SrCeGe2O7(101) slab [C2]
functional: ML-r²SCAN
ionization potential: 6.37 eV

Rb2Tl3NpO6(100) slab [P42nm]
functional: ML-r²SCAN
ionization potential: 4.33 eV